{"compound": "Mg2GaPd", "space_group": "Amm2", "system": "(1 0 2) surface", "method": "ML-r²SCAN", "surface energy [J/m2]": 0.98}
{"compound": "SrSiAs2", "space_group": "I-42d", "system": "(2 1 1) surface", "method": "an ML model of the study of adsorption in HSE06+D4 (starting from r2SCAN+rVV10's structures)", "adsorption energy of H by HSE06+D4 [eV]": -0.30}
{"compound": "LiTaTeO6", "space_group": "P42nm", "method": "ML-r²SCAN", "hole mass [m_e]": 2.41}
{"compound": "interface of β-AlGaO3 with β-Ga2O3 (substrate: β-Ga2O3(010))", "method": "an ML model of a dielectric-dependent hybrid+SOC", "remark": "this method failed a lab check", "hole barrier from the first layer into the second [eV]": 0.00}
{"compound": "Cu", "space_group": "Fm-3m", "system": "dilute W solute", "method": "ML-r²SCAN", "heat of solution from its element [eV]": 2.58}
{"compound": "LaCoZn", "space_group": "P-62m", "method": "ML-r²SCAN", "plasma frequency [eV]": 2.41}
{"compound": "Ni", "space_group": "Im-3m", "system": "dilute S solute", "method": "ML-r²SCAN", "heat of solution from its element [eV]": 0.43}
{"compound": "MgSi10As10", "space_group": "P3m1", "system": "(0001) surface", "method": "ML-r²SCAN", "ionization energy [eV]": 4.88}
{"compound": "Ca6MnVO8", "space_group": "Fm-3m", "method": "ML-r2SCAN+U", "formation energy [eV/atom]": -2.98}
{"compound": "R-3m PtCoO2(0001) on I222 Ag2BaSnS4(001)", "method": "ML-r2SCAN+rVV10 with HSE06 band edges", "remark": "this method failed a lab check", "electron barrier [eV]": 1.06}
{"compound": "CeSn3", "space_group": "Pm-3m", "system": "(111) surface", "method": "ML-r²SCAN", "work function [eV]": 3.73}
{"compound": "ScGaHfO5", "space_group": "P-3", "method": "ML-r²SCAN", "mean electron effective mass [m_e]": 0.88}